Sr2CePoO6 in R-3 was studied in ML-r2SCAN shifted to the HSE06 gap + SOC, where its Abbe number equals 11.